Estimated by a model fitted to DFT

Hf(0001)/BeO(11−20) (wurtzite type) / ML-predicted r²SCAN+rVV10 (remark: this method failed a lab check: a work of adhesion's change between two substrates) / W_sep 1.22 J/m²
W5Si3(101) [I4/mcm]/KBrO3(11-20) [R3m] interface / ML-predicted r²SCAN+rVV10 (remark: this method failed a lab check: work of separation) / W_sep 3.53 J/m²
CaTiO3(001) [Pnma]/NdRhO3(100) [Pnma] interface / ML-predicted r²SCAN+rVV10 / W_sep 2.95 J/m²
Fm-3m Al(100) on R-3m Ba3V2O8(01-15) / ML-predicted r²SCAN+rVV10 (remark: this method failed a lab check: work of separation) / W_sep 0.9 J/m²